Estimated by a model fitted to DFT

SiC in P63mc, Ru migration by the interstitial mechanism, 4H, charge +1 by ML-DFT (r2SCAN) → migration barrier 2.31 eV
Si-I, defect pair of a vanadium interstitial defect and a vanadium interstitial defect by estimated hybrid DFT (HSE06) (remark: shallow levels aren't counted) → transition level above valence band (+2/+1) 0.42 eV
monoclinic HfO2, Si_O-Sr_Hf complex by estimated hybrid DFT (HSE06) → binding energy (positive if they attract) (between neutral defects) 5.22 eV
GaSb-I, Re_Ga-Si_Sb complex by ML-hybrid DFT (HSE06) → binding energy (positive if they attract) (Re_Ga(+2) + Si_Sb(-1) → Re_Ga–Si_Sb(+1)) 0.51 eV
zincblende AsGa in F-43m, Zn_Ga-Cl_i complex by ML-predicted hybrid DFT (HSE06) → binding energy (positive if they attract) (Fermi level at the conduction band's bottom) -0.12 eV
HfSiO4 in I41/amd, Mg on Hf's site next to Mg on Hf's site by surrogate hybrid DFT (HSE06) (remark: shallow levels aren't counted) → transition level above valence band (-2/-3) 1.85 eV
wurtzite GaN in P63mc, C on N's site next to interstitial F by ML-hybrid DFT (HSE06) (remark: shallow levels aren't counted) → transition level above valence band (+2/0) 0.92 eV
bcc Ta in Im-3m, diffusion of Ta-site N via Ta vacancies by ML-DFT (r2SCAN) → migration barrier 1.48 eV